Surrogate-model predictions

{"compound": "beta-Si₃N₄", "space_group": "P6₃/m", "system": "Al_Si-As_Si", "method": "surrogate DFT-HSE06", "binding energy of the complex (positive = bound) for Al_Si⁻¹ + As_Si⁻¹ → (Al_Si-As_Si)⁻² [eV]": -0.39}
{"compound": "m-HfO₂", "system": "V_O-Nᵢ", "method": "surrogate DFT-HSE06", "binding energy of the complex (positive = bound) for V_O⁺² + Nᵢ⁺¹ → (V_O-Nᵢ)⁺³ [eV]": 0.49}
{"compound": "4H-SiC", "space_group": "P6₃mc", "system": "substitutional As impurity at the Si site paired with interstitial vanadium", "method": "ML-DFT-HSE06", "binding energy of the complex (positive = bound) for E_F = E_v + E_g/2 [eV]": -0.25}
{"compound": "alpha-Al₂O₃", "system": "Fᵢ-Liᵢ", "method": "ML-estimated DFT-HSE06", "binding energy of the complex (positive = bound) for Fᵢ⁰ + Liᵢ⁺¹ → (Fᵢ-Liᵢ)⁺¹ [eV]": 0.36}
{"compound": "zincblende CdTe", "space_group": "F-43m", "system": "Li_Cd-P_Te", "method": "surrogate DFT-HSE06", "binding energy of the complex (positive = bound) for Li_Cd⁻¹ + P_Te⁻¹ → (Li_Cd-P_Te)⁻² [eV]": -0.31}
{"compound": "diamond cubic Si", "space_group": "Fd-3m", "system": "Sn on Si's site next to interstitial vanadium (V, which isn't a vacancy)", "method": "ML-estimated DFT-HSE06", "binding energy of the complex (positive = bound) for Sn_Si⁰ + vanadiumᵢ⁺² → (Sn_Si-vanadiumᵢ)⁺² [eV]": 0.13}
{"compound": "InGaZnO₄", "space_group": "P2/m", "system": "Si_In-Feᵢ, modeled as an ordered alloy", "method": "surrogate DFT-HSE06", "binding energy of the complex (positive = bound) for Si_In⁺¹ + Feᵢ⁺³ → (Si_In-Feᵢ)⁺⁴ [eV]": -0.37}
{"compound": "diamond-cubic Ge", "system": "F_Ge-V_Ge", "method": "ML-predicted DFT-HSE06", "binding energy of the complex (positive = bound) for E_F = E_v + E_g/2 [eV]": 3.3}
{"compound": "tetragonal SrTiO₃", "system": "S_O-Cuᵢ", "method": "estimated DFT-HSE06", "binding energy of the complex (positive = bound) for S_O⁰ + Cuᵢ⁺¹ → (S_O-Cuᵢ)⁺¹ [eV]": 0.22}
{"compound": "C", "space_group": "Fd-3m", "system": "interstitial Cu next to interstitial Cu", "method": "estimated DFT-HSE06", "binding energy of the complex (positive = bound) for Cuᵢ⁻¹ + Cuᵢ⁰ → (Cuᵢ-Cuᵢ)⁻¹ [eV]": 1.54}
{"compound": "monoclinic ZrO₂", "space_group": "P2₁/c", "system": "Ca_Zr-Cuᵢ", "method": "ML-estimated DFT-HSE06", "binding energy of the complex (positive = bound) for Ca_Zr⁰ + Cuᵢ⁺² → (Ca_Zr-Cuᵢ)⁺² [eV]": 0.37}
{"compound": "molybdenite (MoS₂)", "space_group": "P6₃/mmc", "system": "Ga_Mo-Lu_Mo", "method": "ML-DFT-HSE06", "binding energy of the complex (positive = bound) for Ga_Mo⁻² + Lu_Mo⁻¹ → (Ga_Mo-Lu_Mo)⁻³ [eV]": -0.56}